Estimates for ideal, clean interfaces

| compound | method | remark | work of separation (WoS) [J m⁻²] |
|---|---|---|---|
| Pm$\bar{3}$n Nb$_{3}$Te (111) on top of P6$_{3}$/mmc Mo$_{2}$GaC (0001) | ML-estimated r2SCAN+rVV10 | - | 4.35 |
| P63/mmc WB2(0001) on I4/mcm Cr5B3(112) | ML-estimated r2SCAN+rVV10 | - | 5.63 |
| P4$_{2}$/mnm TaO$_{2}$ (101) on top of Pnma CaH$_{2}$ (011) | ML-estimated r2SCAN+rVV10 | this method failed a lab check: work of separation | 1.62 |
| P6$_{3}$/mmc Ti$_{3}$AlC$_{2}$ (0001) on top of Fm$\bar{3}$m SnF$_{3}$ (111) | ML-estimated r2SCAN+rVV10 | this method failed a lab check: work of separation | 3.52 |
| P63mc MgTe(10-10) on P-3m1 AgScSe2(10-12) | ML-estimated r2SCAN+rVV10 | - | 0.56 |
| Im$\bar{3}$m Fe (100) on top of Cmme Pb$_{2}$OClF (010) | ML-estimated r2SCAN+rVV10 | this method failed a lab check: work of separation | 0.73 |
| Fm$\bar{3}$m HgF$_{2}$ (111) on top of Cmc2$_{1}$ Cs$_{2}$Se$_{3}$ (110) | ML-estimated r2SCAN+rVV10 | - | 0.92 |
| Pnma TiSi (001) on top of P$\bar{3}$m1 MgI$_{2}$ (0001) | ML-estimated r2SCAN+rVV10 | this method failed a lab check: work of separation | 0.38 |